Machine-learning estimates for real and hypothetical materials (not first-principles results)

Calculations on a (111) slab of W2Cr3Ta4 (Fm-3m) with ML-DFT (r2SCAN) yield a surface energy γ of 3.20 J m-2. With ML-r2SCAN+U, we obtain for FeZnO2 (P63/mmc) a mean linear CTE at room temperature of 8.2 ppm/K. With ML-DFT (r2SCAN), we obtain for nickel containing dissolved ruthenium at 850 kelvin a Gibbs energy of GB segregation of -0.23 eV. With ML-r2SCAN+rVV10, we obtain for amorphous 59Al2O3–41Y2O3 (mol%) (remark: a learned potential made the glass) an E of 124 GPa.